Machine-learning estimates for possibly hypothetical materials (not first-principles results).

Within ML-DFT-r2SCAN, monoclinic W₆Te (space group C2/c) is found to have a vibrational free energy (50 K) of 27.3 meV/atom. Within ML-DFT-r2SCAN, MgHgSn2P4 (space group I-4) is found to have a vibrational free energy (50 K) of 38.4 meV/atom. orthorhombic K₂HfSeS₂ (space group Cmcm) was studied in ML-r2SCAN+rVV10, where its vibrational free energy (50 K) equals 27.3 meV/atom. tetragonal HgZnS₂ (space group I-42d) was studied in ML-DFT-r2SCAN, where its vibrational free energy (50 K) equals 31.8 meV/atom.